Rough figures, taken from calculations and perturbed at random.

The approximate r2SCAN value of the segregation energy from bulk GaAs for Sc in place of Al or Ga at the interface of AlAs on GaAs(001) (1.56×10¹⁴ per cm²) is about -0.07 eV.
With the approximate r2SCAN functional, the interface segregation energy E_seg with respect to bulk Si for Te replacing Ge or Si at the interface between Si0.5Ge0.5 and the Si(001) substrate (0.84×10¹⁴ atoms/cm²) (remark: the alloy is an ordered stand-in) works out to 0.0 eV.
When the Fe-for-Al or Fe-for-Ga substitution at the heterointerface of Al0.25Ga0.75As on (001)-oriented GaAs (1.56×10¹⁴ atoms/cm²) is treated with approximate r2SCAN, the segregation energy from bulk Al0.25Ga0.75As is about 0.1 eV.
Result for the Al0.25Ga0.75As/GaAs(001) heterostructure with an interfacial As atom replaced by S (0.78×10¹⁴ atoms/cm²), approximate r2SCAN level, segregation energy from bulk Al0.25Ga0.75As: about -0.01 eV.
For the Ge-for-Al or Ge-for-Ga substitution at the heterointerface of Al0.5Ga0.5As on (001)-oriented GaAs (1.56×10¹⁴ atoms/cm²), approximate r2SCAN gives the segregation energy from bulk GaAs as about 0.0 eV.
For Se in place of As or P at the interface of In0.5Ga0.5As on InP(001) (1.43×10¹⁴ per cm²), we find the approximate HSE06 segregation energy from bulk In0.5Ga0.5As to be about 0.00 eV.
The table lists the approximate HSE06 interface segregation energy E_seg with respect to bulk Ge for substitutional Pb on Ge or Si sites at the Ge/Si0.25Ge0.75(001) interface (1.59×10¹⁴ atoms/cm²) (remark: the alloy is an ordered stand-in) as about 0.0 eV.
Entry for Pb replacing Ge or Si at the interface between Si0.5Ge0.5 and the Si(001) substrate (1.69×10¹⁴ atoms/cm²) (remark: the alloy is an ordered stand-in): approximate HSE06 interface segregation energy E_seg with respect to bulk Si = about -0.1 eV.
Applied to interfacial Na_i in Si0.75Ge0.25/Si(001) (1.69×10¹⁴ atoms/cm²) (remark: the alloy is an ordered stand-in), approximate r2SCAN gives the interface segregation energy E_seg with respect to bulk Si as about -0.17 eV.
The approximate r2SCAN functional places the interface segregation energy E_seg with respect to bulk Si for the Ge/Si(111) heterostructure with an interfacial Ge or Si atom replaced by In (1.95×10¹⁴ atoms/cm²) at about -0.4 eV.
For As replacing Ge or Si at the interface between Si0.75Ge0.25 and the Si(110) substrate (1.19×10¹⁴ atoms/cm²) (remark: the alloy is an ordered stand-in), the approximate r2SCAN segregation energy from bulk Si0.75Ge0.25 is 0.0 eV.
The predicted segregation energy from bulk Si0.25Ge0.75 for interstitial oxygen at the interface of germanium grown on (001)-oriented Si0.25Ge0.75 (0.79×10¹⁴ atoms/cm²) (remark: the alloy is an ordered stand-in), using approximate r2SCAN, is about 0.01 eV.
For the Al0.5Ga0.5As/GaAs(001) heterostructure with an interfacial As atom replaced by Te (0.78×10¹⁴ atoms/cm²), approximate r2SCAN gives the segregation energy from bulk Al0.5Ga0.5As as -0.01 eV.
The approximate HSE06 data give the segregation energy from bulk Al0.25Ga0.75N for H as an interstitial at the interface of Al0.25Ga0.75N on GaN(0001) (2.85×10¹⁴ per cm²) as -0.04 eV.
Density functional theory with approximate HSE06 puts the segregation energy from bulk Si0.75Ge0.25 for Sb replacing Ge or Si at the interface between Si0.75Ge0.25 and the Si(110) substrate (1.19×10¹⁴ atoms/cm²) (remark: the alloy is an ordered stand-in) at 0.03 eV.
For Al0.25Ga0.75As on GaAs(001) with F incorporated interstitially at the interface (0.78×10¹⁴ atoms/cm²), approximate r2SCAN gives the segregation energy from bulk Al0.25Ga0.75As as about -0.2 eV.
For Sn in place of Ge or Si at the interface of Si on Si0.75Ge0.25(001) (1.66×10¹⁴ per cm²) (remark: the alloy is an ordered stand-in), we find the approximate r2SCAN segregation energy from bulk Si0.75Ge0.25 to be -0.07 eV.
The segregation energy from bulk In0.5Al0.5P obtained with approximate r2SCAN for the In0.5Al0.5P/In0.5Ga0.5P(001) heterostructure with an interfacial P atom replaced by As (0.78×10¹⁴ atoms/cm²) is -0.07 eV.
